Estimated by a model fitted to DFT

| crystal | space group | system | method | remark | result |
|---|---|---|---|---|---|
| wurtzite ZnO | P63mc | Ca on Zn's site next to interstitial C | surrogate HSE06 | - | pairing energy (Ca$_{Zn}$[0] + C$_{i}$[0] → (Ca$_{Zn}$-C$_{i}$)[0], > 0 is attractive) 0.23 eV |
| monoclinic HfO$_{2}$ | - | fluorine-selenium pair (F$_{i}$–Se$_{O}$) | ML-estimated HSE06 | - | pairing energy (Se$_{O}$[2+] + F$_{i}$[1-] → (Se$_{O}$-F$_{i}$)[1+], > 0 is attractive) 1.8 eV |
| quartz-type GeO$_{2}$ | - | zirconium-nitrogen pair (Zr$_{Ge}$–N$_{O}$) | ML-predicted HSE06 | shallow levels aren't counted | (2+/1+) charge transition level above the VBM 1.55 eV |
| zinc-blende BAs | F$\bar{4}$3m | Zr$_{i}$ migration, net charge 0 | ML-predicted HSE06 | - | migration barrier 2.62 eV |
| 3C-SiC | - | zinc-tellurium pair (Zn$_{C}$–Te$_{C}$) | ML-estimated HSE06 | shallow levels aren't counted | (1+/0) charge transition level above the VBM 0.98 eV |
| hexagonal La$_{2}$O$_{3}$ | P$\bar{3}$m1 | selenium-iron pair (Se$_{O}$–Fe$_{La}$) | surrogate HSE06 | shallow levels aren't counted | (2-/3-) charge transition level above the VBM 4.81 eV |
| θ-Al$_{2}$O$_{3}$ | C2/m | copper-nitrogen pair (Cu$_{i}$–N$_{O}$) | ML-estimated HSE06 | - | pairing energy (neutral pair from neutral constituents, > 0 is attractive) 4.87 eV |
| C-type Sc$_{2}$O$_{3}$ | - | phosphorus-lithium pair (P$_{O}$–Li$_{Sc}$) | ML-predicted HSE06 | - | pairing energy (Li$_{Sc}$[2-] + P$_{O}$[1+] → (Li$_{Sc}$-P$_{O}$)[1-], > 0 is attractive) 1.47 eV |